Machine-learning estimates, not calculations

rutile GeO2 (space group P4_2/mnm, No. 136), vacancy on the Ge sublattice next to Cu at an interstitial site by ML-predicted HSE06 -> association energy for EF at midgap (energy cost of separating the pair) 5.39 eV
anatase TiO2, F replacing O next to W replacing Ti by surrogate HSE06 -> association energy for neutral pair from neutral constituents (energy cost of separating the pair) -0.05 eV
C (space group Fd-3m, No. 227), substitutional Al next to Cl at an interstitial site by ML-HSE06 -> association energy for neutral pair from neutral constituents (energy cost of separating the pair) 4.13 eV
hexagonal La2O3 (space group P-3m1, No. 164), Al replacing La next to C at an interstitial site by surrogate HSE06 -> association energy for (Al_La-C_i)^{2+} from Al_La^{0} + C_i^{2+} (energy cost of separating the pair) 1.54 eV
2H-MoS2 (space group P6_3/mmc, No. 194), Li replacing Mo next to Si replacing S by ML-estimated HSE06 -> association energy for (Li_Mo-Si_S)^{-} from Li_Mo^{-} + Si_S^{0} (energy cost of separating the pair) 1.79 eV
beta-Ga2O3, Sr replacing Ga next to Zn replacing Ga by estimated HSE06 -> association energy for (Sr_Ga-Zn_Ga)^{0} from Sr_Ga^{0} + Zn_Ga^{0} (energy cost of separating the pair) 0.56 eV
MgO, Sc replacing Mg next to Ni at an interstitial site by ML-estimated HSE06 -> association energy for (Sc_Mg-Ni_i)^{+} from Sc_Mg^{+} + Ni_i^{0} (energy cost of separating the pair) 0.22 eV
c-BN, Be replacing B next to Nb replacing B by ML-predicted HSE06 -> association energy for (Be_B-Nb_B)^{-} from Be_B^{-} + Nb_B^{0} (energy cost of separating the pair) 0.27 eV
diamond cubic Si (space group Fd-3m), Sb on Si's site next to interstitial Co by surrogate HSE06 -> association energy for EF at the VBM (energy cost of separating the pair) -0.46 eV
GaAs, Hf replacing Ga next to Hf replacing Ga by surrogate HSE06 -> association energy for (Hf_Ga-Hf_Ga)^{2+} from Hf_Ga^{+} + Hf_Ga^{+} (energy cost of separating the pair) -0.25 eV
GaN, Sc replacing Ga next to Se replacing N by estimated HSE06 -> association energy for (Sc_Ga-Se_N)^{+} from Sc_Ga^{0} + Se_N^{+} (energy cost of separating the pair) -0.03 eV
ZnO, Cu replacing Zn next to Ge replacing Zn by surrogate HSE06 -> association energy for (Cu_Zn-Ge_Zn)^{2+} from Cu_Zn^{0} + Ge_Zn^{2+} (energy cost of separating the pair) 0.2 eV